Surrogate-model predictions

With ML-estimated HSE06, we obtain for Pt substituting for Si beside a B_Si substitution in SiGe, ordered as zinc blende (the real alloy is random) (remark: shallow levels aren't counted) a transition level above valence band (+1/0) of 0.18 eV.

With estimated HSE06, we obtain for Ga at an O site paired with Mo on the Zr site in monoclinic ZrO2 (P21/c) (remark: shallow levels aren't counted) a transition level above valence band (-1/-2) of 4.12 eV.

Calculations on Sn occupying one Si site directly beside Lu on the Si sublattice in β-Si3N4 with surrogate HSE06 (remark: shallow levels aren't counted) yield a transition level above valence band (+1/0) of 0.25 eV.

Calculations on the nearest-neighbour configuration of interstitial K and O at a site normally held by N in zinc-blende BN with ML-estimated HSE06 (remark: shallow levels aren't counted) yield a thermodynamic charge transition level (+1/0) from the valence band of 3.98 eV.

With ML-predicted HSE06, we obtain for a complex of one Al atom in place of a host Hf atom and substitutional Sr on the Hf site at nearest-neighbour separation in HfO2 (Pca21) (remark: shallow levels aren't counted) a transition level above valence band (-1/-3) of 1.87 eV.

Calculations on a complex of Al substituting for Ga and Re replacing a Ga atom in wurtzite GaN with surrogate HSE06 (remark: shallow levels aren't counted) yield a transition level above valence band (+2/+1) of 1.58 eV.

With surrogate HSE06, we obtain for B on C's site next to interstitial vanadium (V, which isn't a vacancy) in 4H-SiC (P63mc) (remark: shallow levels aren't counted) a (2+/+) charge transition level above the VBM of 1.22 eV.

With ML-predicted HSE06, we obtain for a complex of a Ga_B substitution and lanthanum substituting for boron in cubic BAs (F-43m) (remark: shallow levels aren't counted) a +1/0 level, VBM-referenced of 0.01 eV.

With ML-HSE06, we obtain for Nb at a site normally held by Al adjacent to P substituting for O in sapphire (Al2O3) (remark: shallow levels aren't counted) a +2/+1 thermodynamic level (from VBM) of 2.1 eV.

With surrogate HSE06, we obtain for Pd substituting for Si next to an O interstitial in diamond cubic Si (Fd-3m) (remark: shallow levels aren't counted) a transition level for +1/0 relative to the VBM of 0.14 eV.

Calculations on Sr on the Ga sublattice adjacent to one Li atom in an interstitial position in β-Ga2O3 (C2/m) with ML-predicted HSE06 (remark: shallow levels aren't counted) yield a (+1/0) level measured from the valence band maximum of 0.62 eV.

With surrogate HSE06, we obtain for an extra, interstitial Cr atom beside Fe substituting for Hf in HfZrO4 (Pc) (an ordered alloy) (remark: shallow levels aren't counted) a thermodynamic -3/-4 level above the valence band of 5.41 eV.

Calculations on W replacing a Sc atom next to interstitial H in bixbyite Sc2O3 with ML-HSE06 (remark: shallow levels aren't counted) yield a transition level above valence band (0/-1) of 4.93 eV.

With surrogate HSE06, we obtain for a silicon substitutional on arsenic next to a vanadium interstitial in gallium(III) arsenide (GaAs) (remark: shallow levels aren't counted) a transition level above valence band (+1/0) of 0.75 eV.

Calculations on the 1NN complex of Sr on the Al sublattice with La on the Al sublattice in wurtzite AlN with surrogate HSE06 (remark: shallow levels aren't counted) yield an energy of the +1/0 transition above the valence band top of 0.86 eV.

Calculations on the Cd_In-Ga_P complex in cubic InP (F-43m) with ML-estimated HSE06 (remark: shallow levels aren't counted) yield a transition level above valence band (+3/+1) of 0.41 eV.

With estimated HSE06, we obtain for Bi on Ge's site next to a vacancy of Ge in diamond-cubic Ge (Fd-3m) (remark: shallow levels aren't counted) a E(-2/-3) − E_VBM of 0.6 eV.

Calculations on one Li atom in an interstitial position next to substitutional Li on the Ge site in rutile GeO2 with surrogate HSE06 (remark: shallow levels aren't counted) yield a E(0/-1) − E_VBM of 1 eV.

With estimated HSE06, we obtain for the Be_i-F_i pair in C (Fd-3m) (remark: shallow levels aren't counted) a E(0/-1) − E_VBM of 4.61 eV.

With ML-predicted HSE06, we obtain for P on O's site next to a vacancy of O in wurtzite ZnO (remark: shallow levels aren't counted) a thermodynamic +3/+2 level above the valence band of 0.23 eV.